## Cs2NaInF6 (space group P-3m1)
ML-HSE06 results
electronic permittivity: 2.12

## manganese(IV) sulfate (space group C2/m)
ML-HSE06 results
electronic permittivity: 3.38

## InSiV3O11 (space group R-3c)
ML-HSE06 results
electronic permittivity: 3.47

## Li3LuO4 (space group Imm2)
ML-HSE06 results
electronic permittivity: 3.17

## Ba2Ca2ZnCdSb2P2 (space group P1)
ML-r²SCAN and r²SCAN+rVV10 results
electronic permittivity: 9.7

## Rb5Mn2Tl5Hg3Br20 (space group P21/m)
ML-r²SCAN and r²SCAN+rVV10 results
electronic permittivity: 3.89

## BaSn2Te3 (space group Immm)
ML-HSE06 results
electronic permittivity: 16.6

## Cs3KCdCl6 (space group R-3c)
ML-r2SCAN results
electronic permittivity by r2SCAN: 2.63

## YMnFeO4 (space group Pnma)
ML-r2SCAN results
electronic permittivity: 5.13

## TlYSe2 (space group R-3m)
ML-HSE06 results
electronic permittivity: 7.13

## K2Ba2Ni3TeO12 (space group P-3m1)
ML-HSE06 results
electronic permittivity: 3.70

## ZnGa2SnN4 (space group P-42m)
ML-HSE06 results
electronic permittivity: 5.84

## Mg3Zn2O2N2 (space group R-3m)
ML-HSE06 results
electronic permittivity: 4.40

## cadmium formate dihydrate (space group P21/c)
ML-HSE06 results
electronic permittivity: 2.42

## Ba3Ga3NbGe2O14 (space group P321)
ML-r²SCANh results
electronic permittivity: 3.40

## SrYAgB2S4 (space group P21/m)
ML-HSE06 results
electronic permittivity: 5.85

## Sr2NbN3 (space group Cmc21)
ML-HSE06 results
electronic permittivity: 4.85

## Fe5(BF4)2F4 (space group P-1)
ML-r²SCAN and HSE06 results
electronic permittivity: 2.25

## Ho6VPO14 (space group Amm2)
ML-r2SCAN results
electronic permittivity by r2SCAN: 3.83

## Cs2ReAs3 (space group Cc)
ML-r2SCAN results
electronic permittivity by r2SCAN: 7.49

## MgCa2BiN3 (space group P-1)
ML-r2SCAN results
electronic permittivity: 7.36

## SrCaTe4 (space group P4/nbm)
ML-r²SCAN and r²SCAN+rVV10 results
electronic permittivity: 8.9

## NaAl2PS2 (space group Pnnm)
ML-r2SCAN results
electronic permittivity by r2SCAN: 4.61

## Na3Sr2MgSb3 (space group P4/nmm)
ML-r2SCAN results
electronic permittivity by r2SCAN: 7.99

## BiCdZnO2(PO4) (space group Pnma)
ML-r²SCAN and HSE06 results
electronic permittivity: 3.66

## potassium metaantimonate (space group R-3c)
ML-r2SCAN results
electronic permittivity: 3.37

## Al2TiO5 (space group C2/c)
ML-r²SCAN and HSE06 results
electronic permittivity: 4.04

## BaTa2O6 (space group Pmma)
ML-r2SCAN results
electronic permittivity by r2SCAN: 4.73

## Sr12Ge4SeO3 (space group Imma)
ML-HSE06 results
electronic permittivity: 10.7

## RbVN2 (space group Cm)
ML-r²SCAN and r²SCAN+rVV10 results
electronic permittivity: 7.20

## Ca2GeS4 (space group Pnma)
ML-HSE06 results
electronic permittivity: 4.16

## NdYMgSiO6 (space group P21)
ML-r2SCAN results
electronic permittivity: 3.92